This document contains no calculations or measurements, only machine-learned estimates of what each named method would give. Some random noise has been added.

For an extra F atom between lattice sites located at the Si(111)/Pd boundary (remark: an idealized interface), ML-predicted r2SCAN gives the segregation energy per dopant atom as about -1.1 eV.
Within the ML-predicted r2SCAN approximation, the interface segregation energy for the Mg-on-Si substitution at the buried interface of ZrGe2 (C49)-covered SiGe(110) (remark: an idealized interface) takes the value -1.5 eV.
For a system consisting of interstitial vanadium placed at the HfO2-on-Ge(001) interface (remark: an idealized interface; a learned potential made the glass), the ML-predicted r2SCAN interfacial segregation energy is -3.4 eV.
In this work, the interfacial dopant segregation energy for interstitial Mo located at the Si(111)/Nb3In (relaxed from COD 1538629) boundary (remark: an idealized interface) at the ML-predicted r2SCAN level is -2.7 eV.
